{"formula": "β-Zr2N2S(0001) contacted by Mn5Si3-type Y5Si3(10-10)", "xc": "ML-r2SCAN+rVV10 with HSE06 band edges", "remark": "this method failed a lab check", "n-type barrier height [eV]": -0.2}
{"formula": "amorphous Si83Ta17 oxynitride with 14% N", "xc": "ML-r²SCAN", "remark": "a learned potential made the glass", "formation energy per atom (ΔE_f) [eV/atom]": -2.6}
{"formula": "HoKTe2", "sg": "P1", "xc": "ML-r²SCAN", "optical dielectric constant calculated with r2SCAN": 6.0}
{"formula": "β-Al1.25In0.5Ga0.25O3/β-Al1.5Ga0.5O3 on β-AlGaO3(010)", "xc": "an ML model of a dielectric-dependent hybrid with spin–orbit coupling", "remark": "this method failed a lab check", "conduction band offset ΔE_c (positive if lower in the first layer) [eV]": 1.3}
{"formula": "SrCa2Al2Si3O12", "sg": "P-3", "xc": "ML-r²SCAN", "formation enthalpy [eV/atom]": -3.3}
{"formula": "Zr4CTe", "sg": "C2/m", "xc": "ML-r²SCAN", "plasma energy ħω_p [eV]": 2.8}
{"formula": "orthorhombic Co3Sc2", "sg": "Immm, no. 71", "case": "Co/Sc site exchange, charge: 0", "xc": "ML-r²SCAN", "energy cost of swapping two nearby atoms [eV]": 2.2}
{"formula": "trigonal V2SnTe4", "sg": "P31m, no. 157", "xc": "ML-r²SCAN", "predicted energy gap [eV]": 0.0}
{"formula": "ScIn7N8", "sg": "Pm", "xc": "ML-r²SCAN", "electronic dielectric constant": 7.5}
{"formula": "monoclinic Ba2Te2Mo4Se6O25", "sg": "P21, no. 4", "xc": "ML-GW (G₀W₀@r2SCAN)", "predicted energy gap [eV]": 4.1}
{"formula": "LaPaSe4", "sg": "R-3m", "case": "neutral Se vacancy, Se-rich", "xc": "ML-r²SCAN", "defect formation energy [eV]": 2.9}
{"formula": "amorphous Ge–As–S (6 at.% Ge, 16 at.% As and 78 at.% S)", "xc": "an ML model of a learned potential", "density [g/cm3]": 2.4}
{"formula": "hexagonal AlPtLa", "sg": "P63/mmc, no. 194", "xc": "ML-r²SCAN", "plasma energy ħω_p [eV]": 4.4}
{"formula": "Al3Sc(111) on TiO2-ended SrTiO3(001) (cubic perovskite structure)", "xc": "ML-r2SCAN+rVV10 with HSE06 band edges", "n-type barrier height [eV]": 0.1}
{"formula": "hexagonal barium cobaltate", "sg": "P63/mmc, no. 194", "case": "T = 300 K", "xc": "ML-r²SCAN", "lattice contribution to thermal conductivity in the isotopically pure limit [W/m-K]": 11}
{"formula": "rhombohedral GaTlRbKSe4", "sg": "R3, no. 146", "xc": "ML-HSE", "electronic dielectric constant": 5.2}
{"formula": "orthorhombic CuPr4Si3", "sg": "Pmm2, no. 25", "xc": "ML-r²SCAN", "plasma energy ħω_p [eV]": 2.3}
{"formula": "rhombohedral Sn2CaO4", "sg": "R-3m, no. 166", "xc": "ML-GW (G₀W₀@r2SCAN)", "predicted energy gap [eV]": 3.7}
{"formula": "amorphous SrSiAlOx (Sr:Si:Al = 45:37:18)", "xc": "an ML model of a learned potential", "density [g/cm3]": 3.5}
{"formula": "FeCu3Au2", "sg": "P-3m1", "xc": "ML-r²SCAN", "rigidity modulus [GPa]": 37}
{"formula": "cubic ZnGa2O4(100)/orthorhombic Te2SO7(010) junction", "xc": "ML-r2SCAN+rVV10 with HSE06 band edges", "valence band offset ΔE_v (positive if lower in the substrate) [eV]": 0.4}
{"formula": "rhombohedral CaNa3Cs3Br8", "sg": "R-3m, no. 166", "xc": "ML-r2SCAN+rVV10", "effective mass of electrons [m0]": 0.4}
{"formula": "tetragonal TiAlAsO6", "sg": "P42nm, no. 102", "xc": "ML-HSE", "electronic dielectric constant": 4.4}
{"formula": "orthorhombic CuYPS4", "sg": "Imma, no. 74", "case": "T = 300 K", "xc": "ML-r²SCAN", "lattice contribution to thermal conductivity in the isotopically pure limit [W/m-K]": 1.7}
{"formula": "amorphous Ge–Te–Se (45 at.% Ge, 44 at.% Te and 11 at.% Se)", "xc": "ML-r2SCAN with HSE06's shift", "remark": "a learned potential made the glass; this method failed a lab check", "predicted optical band gap (Tauc) [eV]": 0.4}
{"formula": "1L MoSSe (S side down)/PdBi2 interface", "xc": "ML-r2SCAN+rVV10", "work of adhesion W_adh for rigid separation [J m-2]": 0.4}
{"formula": "cubic InMg3NaTe5", "sg": "P213, no. 198", "xc": "ML-r²SCAN", "bulk modulus B_0 [GPa]": 28}
{"formula": "ZrRuGe2", "sg": "I4mm", "case": "(101) surface", "xc": "ML-r²SCAN", "surface formation energy [J m-2]": 1.5}
{"formula": "amorphous Si47Y31Ti22 oxynitride with 7% N", "xc": "ML-r²SCAN", "remark": "a learned potential made the glass", "formation energy per atom (ΔE_f) [eV/atom]": -3.1}
{"formula": "rhombohedral ErNaS2", "sg": "R-3m, no. 166", "case": "Zr_{Er} defect", "xc": "ML-r2SCAN with HSE06 band edges", "remark": "further charges may be stable; 4f levels left out", "(0/-) charge transition level above the VBM [eV]": 3.2}
{"formula": "hexagonal Mg3Ca4H14", "sg": "P-62m, no. 189", "case": "(0001) surface plane", "xc": "ML-r²SCAN", "surface formation energy [J m-2]": 0.6}
{"formula": "AlGaN (81.25% Al)/InGaN (37.5% In) heterojunction, strained to GaN (0001)", "xc": "ML-HSE06 with spin–orbit coupling", "remark": "this method failed a lab check", "valence band offset ΔE_v (positive if lower in the second layer) [eV]": -0.9}